Estimates, from a fitted model

ML-estimated Debye characteristic temperature [K]:
CdCuAs 216
TlRh₂ (Pnma, No. 62) 219
Cs₃Ge₂Br₁₁ 120
Ca₂CuS₃ (Immm, No. 71) 344
Co2Fe0.8Nb0.2Si 478
Tb2PbS5 (Pbam) 250
CeMo2Sn2N 292
YGa₂Pd₅ 297
NbPd₀.₉₈Ni₀.₀₂Si 380
Ta₀.₉₄Hf₀.₀₆ 259
LuPPt 250
Ge₃PtP₂ 382
CoHfNb 266
Zr2Os2TlSb 253
CuRh₂Se₃.₈₅Te₀.₁₅ 195
La₂Ni₂O 228
Ca₃Sc₂(CO₄)₃ (Ia-3d, No. 230) 573
Be2CO4 731
Li₂Pt₃C 220
Mn₀.₃Fe₁.₇AlCu₂ 374
Na₂MgSi₄Ge₃ 344
LaMgPd 210
Pd₄SnAu₃ 211
CdSbAs0.15Au0.85 157